Estimates, from a fitted model

# ML-estimated band-gap energy [eV]; ML-estimated Debye temperature [K]; ML-estimated coefficient of thermal conductivity [W/(cm K)]; ML-estimated modulus of rigidity [GPa]
Sr9Sc2Sb8 is 1.0 217 0.0121 23
LaCd2SiN is 0.70 286 0.0472 44
Co2S2O9 is 2.7 469 0.0418 44
InTe0.7722Se0.2178 is 0.46 167 0.0070 17
Na2GeSeS2 is 2.8 232 0.0107 12
TlYbS2 is 1.7 194 0.0136 24
Ag6PSe5I is 1.5 142 0.00205 11
W0.8Mo0.2S2 is 2.1 272 0.82 43
Mo0.91Co0.09S2 is 1.6 316 0.343 39
Rb3NaMo2Se8 is 1.7 141 0.0082 6.9
Fe2Nb4O13 is 2.0 512 0.0303 74
Rb0.7Cs0.3Cl is 8.1 162 0.0109 7.9
PbHgCd2SeS3 is 1.8 167 0.0057 16
Cr2O0.1S2.9 is 1.0 409 0.0360 52
Ho2NiRu0.4Mn0.6O6 is 1.2 418 0.0209 74
cubic Cu1.6Bi0.4O (space group Pn-3m) is 1.5 174 0.0174 13
AlBa2SbS5 is 2.7 231 0.0080 19
SnLiIBr2 is 2.5 136 0.00446 8.0
NdSrCsSe3 is 3.0 194 0.0135 19
Sr0.85Ca0.15O is 5.6 442 0.0447 60
Ga6S7 is 2.6 260 0.059 21
Ga0.05In0.95As0.76Sb0.24 is 0.28 235 0.061 27
hexagonal Fe2BAs3O12 (space group P63/m) is 3.1 429 0.0484 39
EuNaH3 is 1.8 346 0.0412 24
K2HgSn3S8 (space group P212121) is 2.4 182 0.0077 11
GdLiO3 is 4.1 414 0.0290 56
orthorhombic GeS0.7Te0.3 (space group Pnma) is 1.0 232 0.0089 19
In2Sn2S5 is 1.5 221 0.0094 20
rhombohedral Co2KBBr2O3 (space group R32) is 3.9 229 0.0248 14
OsMnMg2O6 is 0.66 482 0.0432 68
Ba2Fe0.2Al0.8NbO6 (space group Fm-3m) is 2.6 494 0.0320 100
SnAl2CaSe6 is 2.1 217 0.0086 17